These notes report only estimates from a machine-learned model of what the named methods would give, not calculations or measurements. Some random noise has been added.

For a system consisting of a monovacancy with one Se and three Sn substituted in its first shell in diamond cubic Si (Fd$\bar{3}$m) (remark: all defects neutral), the surrogate HSE06 hybrid DFT overall binding energy is 5.4 eV.
According to surrogate r²SCAN+rVV10, the relaxed separation work for the Rh(111)/PtCoO2(01-12) boundary decorated with 2.9 C atoms per square nanometre (remark: this method has passed no lab check, and failed one on pairs that react) equals 2.5 J m⁻².
Q: What is the surrogate r²SCAN+rVV10 relaxed interfacial work of separation for an overlayer of Ru(0001) on Zr-terminated CaZrO3(010) with 1.1e15 C atoms per square centimetre at the buried interface (remark: this method failed a lab check: a work of adhesion's change between two substrates)? A: 1.8 J m⁻².
Surrogate HSE06 hybrid DFT pairing energy (energy released on pairing) for neutral pair from neutral constituents for the (Cl(O) + Vac(Mg)) complex in MgO (Fm-3m, cubic): 6.0 eV.
Q: What is the surrogate HSE06 hybrid DFT pair binding energy (neutral defects, isolated defects minus complex) for interstitial Cu next to interstitial Zr in theta-Al2O3 (C2/m)? A: about -0.4 eV.
